junction between In$_x$Ga$_{1-x}$As (x = 0.8125) and In$_{0.4375}$Al$_{0.375}$Ga$_{0.1875}$As$_{0.5}$P$_{0.5}$, (001) orientation, at the in-plane lattice constant of InP by ML-HSE06+SOC (remark: this method failed a lab check) -> electron barrier from the first layer into the second 0.75 eV
junction between In$_x$Ga$_{1-x}$As (x = 0.5625) and AlAs$_{1-x}$P$_x$ (x = 0.1875), (001) orientation, at the in-plane lattice constant of GaAs by ML-HSE06+SOC (remark: this method failed a lab check) -> electron barrier from the first layer into the second 0.44 eV
junction between In$_{0.25}$Ga$_{0.75}$As$_{0.3125}$Sb$_{0.6875}$ and In$_{0.25}$Al$_{0.375}$Ga$_{0.375}$Sb, (001) orientation, at the in-plane lattice constant of Al$_{0.0625}$Ga$_{0.9375}$Sb by ML-HSE06+SOC (remark: this method failed a lab check) -> electron barrier from the first layer into the second 0.69 eV
junction between InAs$_{1-x}$P$_x$ (x = 0.0625) and In$_{0.5}$Al$_{0.5}$As$_{0.5625}$Sb$_{0.4375}$, (001) orientation, at the in-plane lattice constant of GaAs by ML-HSE06+SOC (remark: this method failed a lab check) -> electron barrier from the first layer into the second 0.69 eV
junction between ZnS$_{1-x}$Se$_x$ (x = 0.5625) and Al$_x$Ga$_{1-x}$As (x = 0.625), (110) orientation, at the in-plane lattice constant of Ge by ML-HSE06+SOC (remark: this method failed a lab check) -> electron barrier from the first layer into the second 0.38 eV
junction between Hg$_x$Cd$_{1-x}$Te (x = 0.0625) and Hg$_{0.375}$Cd$_{0.625}$S$_{0.25}$Te$_{0.75}$, (001) orientation, at the in-plane lattice constant of CdTe by ML-HSE06+SOC (remark: this method failed a lab check) -> electron barrier from the first layer into the second -0.58 eV
junction between Al$_{0.3125}$Ga$_{0.6875}$As$_{0.5}$P$_{0.5}$ and GaAs$_{1-x}$P$_x$ (x = 0.3125), (110) orientation, at the in-plane lattice constant of GaAs by ML-HSE06+SOC (remark: this method failed a lab check) -> electron barrier from the first layer into the second -0.18 eV
junction between AlAs$_{0.375}$P$_{0.375}$Sb$_{0.25}$ and Si$_{1-x}$Ge$_x$ (x = 0.84375), (001) orientation, at the in-plane lattice constant of GaAs by ML-HSE06+SOC (remark: this method failed a lab check) -> electron barrier from the first layer into the second 0.17 eV
junction between In$_{0.5625}$Al$_{0.4375}$As$_{0.625}$P$_{0.375}$ and AlSb, (001) orientation, at the in-plane lattice constant of InP by ML-HSE06+SOC (remark: this method failed a lab check) -> electron barrier from the first layer into the second 0.29 eV
junction between In$_{0.25}$Ga$_{0.75}$As$_{0.1875}$Sb$_{0.8125}$ and In$_{0.4375}$Al$_{0.5625}$As$_{0.875}$Sb$_{0.125}$, (001) orientation, at the in-plane lattice constant of InP by ML-HSE06+SOC (remark: this method failed a lab check) -> electron barrier from the first layer into the second -0.03 eV
junction between Hg$_x$Cd$_{1-x}$S (x = 0.4375) and Zn$_x$Hg$_{1-x}$S (x = 0.3125), (001) orientation, at the in-plane lattice constant of GaP by ML-HSE06+SOC (remark: this method failed a lab check) -> electron barrier from the first layer into the second -0.04 eV
junction between Mg$_x$Zn$_{1-x}$O (x = 0.3125) and Al$_x$Ga$_{1-x}$N (x = 0.875), (0001) orientation, at the in-plane lattice constant of GaN by ML-HSE06+SOC (remark: this method failed a lab check) -> electron barrier from the first layer into the second 1.08 eV
junction between Al$_{0.875}$Ga$_{0.125}$P$_{0.5625}$Sb$_{0.4375}$ and Ge, (001) orientation, at the in-plane lattice constant of Cd$_{0.4375}$Mg$_{0.5625}$S by ML-HSE06+SOC (remark: this method failed a lab check) -> electron barrier from the first layer into the second -0.09 eV
Si0.65625Ge0.34375/Ge on Sn0.75Ge0.25(001) by ML-HSE06+SOC (remark: this method failed a lab check) -> electron barrier from the first layer into the second 0.22 eV
junction between In$_{0.625}$Al$_{0.375}$P$_{0.375}$Sb$_{0.625}$ and In$_{0.875}$Ga$_{0.125}$As$_{0.1875}$P$_{0.8125}$, (001) orientation, at the in-plane lattice constant of InP by ML-HSE06+SOC (remark: this method failed a lab check) -> electron barrier from the first layer into the second -0.56 eV
junction between Ge and In$_{0.5}$Ga$_{0.5}$As$_{0.875}$Sb$_{0.125}$, (110) orientation, at the in-plane lattice constant of In$_{0.1875}$Al$_{0.1875}$Ga$_{0.625}$As by ML-HSE06+SOC (remark: this method failed a lab check) -> electron barrier from the first layer into the second -0.09 eV